ML estimates for possibly hypothetical materials (not simulated directly).

ML-hybrid DFT (HSE06) run on (001) MnSO4 surface [No. 2], from the bulk band edges finished: VBM depth below vacuum = 7.88 eV
ML-hybrid DFT (HSE06) run on (010) Mg4AsNSe surface [No. 63], from the bulk band edges finished: VBM depth below vacuum = 4.75 eV